ML estimates.

With ML-r²SCAN, we obtain for a neutral C vacancy (V_{C}) in HfTa7Nb4C8 (space group Immm, #71) (C-rich growth conditions) a formation energy of 1.77 eV.
Calculations on a neutral N vacancy (V_{N}) in Li8Sn7N12 (space group C2/m, #12) (N-rich growth conditions) with ML-LDA yield a formation energy of 1.74 eV.